Estimates for ideal, clean interfaces

compound, functional, remark, W_sep [J/m2]
BaCO3(101)/cubic ZnS(100) junction, estimated r2SCAN+rVV10, -, 0.75
Nb3Se4(10-10)/YAg(110) junction, estimated r2SCAN+rVV10, -, 1.89
LiGa(110)/NbPd3(101) junction, estimated r2SCAN+rVV10, -, 3.03
film of Mg(0001) on In2O3(01−12) (corundum type), estimated r2SCAN+rVV10, this method failed a lab check: a work of adhesion's change between two substrates, 2.47
AlB2-type YSi2(11-20)/Au(100) junction, estimated r2SCAN+rVV10, -, 2.22
HfC(100)/CuSbS2(100) junction, estimated r2SCAN+rVV10, this method failed a lab check: work of separation, 1.11
MoGe2(100)/Nb21S8(100) junction, estimated r2SCAN+rVV10, -, 3.12
film of Pt3Sn(111) on rutile-type SnO2(110), estimated r2SCAN+rVV10, this method failed a lab check: a work of adhesion's change between two substrates, 1.39
film of Sr(001) on rutile-type OsO2(110), estimated r2SCAN+rVV10, "this method has passed no lab check, and failed one on pairs that react", 2.82
Pd4S(001)/RuAl(111) junction, estimated r2SCAN+rVV10, -, 4.73
Pnma BaH2(100) on P-43m Cu3NbS4(110), estimated r2SCAN+rVV10, -, 1.06
Fd-3m MgSc2S4(110) on Fm-3m KCl(110), estimated r2SCAN+rVV10, -, 0.58
film of Pd(111) on Co-terminated FeSi-type CoSi(111), estimated r2SCAN+rVV10, "this method has passed no lab check, and failed one on pairs that react", 3.9
CuSe2(010)/BiOF(001) junction, estimated r2SCAN+rVV10, this method failed a lab check: work of separation, 0.29
ThNi2(10-10)/As2Te3(001) junction, estimated r2SCAN+rVV10, this method failed a lab check: work of separation, 3.28
Pt3Si(10-1)/Y2C3(110) junction, estimated r2SCAN+rVV10, -, 3.17
CuAl(10-1)/Hf3Ge(100) junction, estimated r2SCAN+rVV10, -, 3.53
Nb3Sn(100)/LuPd(100) junction, estimated r2SCAN+rVV10, -, 3.2
TiAl(101)/ScAl3(100) junction, estimated r2SCAN+rVV10, -, 3.01
Pt3Si(110)/GeSe(100) junction, estimated r2SCAN+rVV10, this method failed a lab check: work of separation, 1.34
Sc2C(01-11)/Cu(111) junction, estimated r2SCAN+rVV10, -, 2.6
R-3m RbLaSe2(11-20) on P-3m1 BaMg2As2(0001), estimated r2SCAN+rVV10, -, 0.64
CoSn2(100)/ilmenite-type CaSnO3(01-12) junction, estimated r2SCAN+rVV10, this method failed a lab check: work of separation, 1.08
Ta2Si(101)/ZrSe2(0001) junction, estimated r2SCAN+rVV10, this method failed a lab check: work of separation, 1.28